Calculated results with some random noise added

polar orthorhombic hafnium oxide, diffusion of interstitial Ti, q=+2, unpaired electrons: 2 by approximate HSE06 hybrid DFT (remark: r2SCAN's barrier changed by +0.40 eV from the smaller supercell to the larger, so it may not be converged in the cell's size; If the spin changes on the way, to 0 unpaired electrons, the barrier in r2SCAN could be as low as 2.57 eV) → energy barrier for migration along [0 0 1] 2.93 eV
TiO2 (P42/mnm), W migration by the vacancy mechanism, rutile, on Ti's site, paired with a vacancy of Ti, charge -2 by approximate r2SCAN meta-GGA → energy barrier for migration along [0 0 1] 2.68 eV